Machine-learning estimates, not calculations

4H-SiC (P63mc), Pd occupying one C site and a vacancy on the Si sublattice side by side
functional: ML-HSE06
remark: shallow levels aren't counted
-1/-2 thermodynamic level (from VBM): 2.36 eV

cubic Y2O3 (Ia-3), As on Y's site next to La on Y's site
functional: ML-predicted HSE06
remark: shallow levels aren't counted
transition level for +2/0 relative to the VBM: 2.71 eV

silicon, nearest-neighbour pair of an extra Mn atom between lattice sites and the Si monovacancy
functional: ML-estimated HSE06
remark: shallow levels aren't counted
transition level above valence band (0/-1): 0.89 eV

α-Al2O3, Cu_i defect immediately neighbouring a single Be atom replacing Al
functional: ML-HSE06
remark: shallow levels aren't counted
+2/+1 level relative to the VBM: 1.18 eV